Surrogate-model predictions

Compound & Space group & Case & Theory & Remark & Result \\
\hline
4H-SiC & P63mc & Zn_Si-N_i pair & estimated HSE06 & shallow levels aren't counted & ε(+1/0) above the valence band maximum 0.33 eV \\
monoclinic Ga2O3 & - & Ag occupying one Ga site directly beside a single N interstitial & surrogate HSE06 & shallow levels aren't counted & thermodynamic -1/-2 level above the valence band 3.47 eV \\
baddeleyite-type HfO2 & - & interstitial vanadium atom paired with Si on the Hf site & ML-HSE06 & shallow levels aren't counted & charge-state transition level (-1/-2) referenced to the VBM 5.1 eV \\
α-quartz SiO2 & - & substitutional Te on the O site in the first coordination shell of interstitial Na & ML-HSE06 & shallow levels aren't counted & location of ε(+1/-1) above the valence band edge 6.06 eV \\
hexagonal La2O3 & P-3m1 & nearest-neighbor pair of antimony on the lanthanum site and carbon substituting for oxygen & surrogate HSE06 & shallow levels aren't counted & (-2/-4) level measured from the valence band maximum 4.7 eV \\
α-Al2O3 & - & H at an interstitial site in the first coordination shell of the N_i defect & ML-estimated HSE06 & shallow levels aren't counted & position of the +3/+2 level above the VBM 0.91 eV \\
germanium & - & La in place of one Ge atom next to S in place of one Ge atom & ML-predicted HSE06 & shallow levels aren't counted & ε(+1/0) referenced to the valence band edge 0.54 eV \\
Hf0.5Zr0.5O2 in hafnia's polar orthorhombic form, with Hf and Zr in alternate (001) planes & - & Sb on Zr's site next to Se on O's site & ML-predicted HSE06 & shallow levels aren't counted & -1/-2 level, VBM-referenced 5.3 eV \\
2H-WSe2 & - & one Be atom in an interstitial position in the first coordination shell of an extra Mn atom between lattice sites & ML-HSE06 & shallow levels aren't counted & +2/+1 ionization level above the VBM 0.69 eV \\
InGaZnO4 & P2/m & S on the O sublattice as a nearest neighbour of B substituting for In, an ordered alloy & ML-HSE06 & shallow levels aren't counted & location of ε(+4/+2) above the valence band edge 0.96 eV \\
monoclinic ZrO2 & - & Zn on the Zr sublattice directly beside substitutional C on the O site & ML-predicted HSE06 & shallow levels aren't counted & energy of the +2/+1 transition above the valence band top 3.47 eV \\
zinc-blende GaSb & - & extra, interstitial O atom beside interstitial Fe & estimated HSE06 & shallow levels aren't counted & transition level above valence band (+1/0) 0.26 eV \\
wurtzite AlN & P63mc & Mn atom occupying an Al site paired with Zr at an Al site & estimated HSE06 & shallow levels aren't counted & ε(+1/0) above the valence band maximum 1.75 eV \\
rock-salt MgO & - & nearest-neighbor pair of substitutional Mg on the O sublattice and In replacing a Mg atom & ML-HSE06 & shallow levels aren't counted & (+5/+3) level measured from the valence band maximum 2.03 eV \\
cubic BN & - & one Co atom in an interstitial position and the Li_i defect side by side & estimated HSE06 & shallow levels aren't counted & +1/0 ionization level above the VBM 4.1 eV \\
bixbyite In2O3 & - & sulfur atom occupying an oxygen site next to a copper interstitial & ML-estimated HSE06 & shallow levels aren't counted & position of the +4/+3 level above the VBM 0.79 eV \\
diamond cubic Si & - & nearest-neighbor pair of an O interstitial and an extra, interstitial Cr atom & surrogate HSE06 & shallow levels aren't counted & location of ε(+1/0) above the valence band edge 1.13 eV \\
beta-Si3N4 & P63/m & As_Si-Ge_Si pair & ML-predicted HSE06 & shallow levels aren't counted & transition level above valence band (-1/-3) 5.04 eV \\
2H-MoS2 & P63/mmc & one C atom in place of a host S atom paired with the Ba_Mo substitutional defect at nearest-neighbour distance & estimated HSE06 & shallow levels aren't counted & location of ε(0/-1) above the valence band edge 0.71 eV \\
bixbyite Y2O3 & - & complex of lithium replacing an yttrium atom and titanium on the yttrium site & ML-HSE06 & shallow levels aren't counted & ε(+2/+1) referenced to the valence band edge 0.52 eV \\
HfSiO4 & I41/amd & Ti_Hf-Cu_i pair & surrogate HSE06 & shallow levels aren't counted & transition level above valence band (+2/+1) 2.16 eV \\
rhombohedral perovskite LaAlO3 & - & nearest-neighbor pair of a hafnium atom occupying a lanthanum site and substitutional silver on the aluminum sublattice & surrogate HSE06 & shallow levels aren't counted & transition level above valence band (0/-1) 1.37 eV \\
zinc-blende InP & - & substitutional gallium on the phosphorus sublattice paired with an extra, interstitial copper atom & ML-estimated HSE06 & shallow levels aren't counted & +1/0 level, VBM-referenced 0.51 eV \\
zircon-type ZrSiO4 & - & Ti on the Si sublattice immediately neighbouring the N-on-O substitution & estimated HSE06 & shallow levels aren't counted & +5/+4 thermodynamic level (from VBM) 0.86 eV \\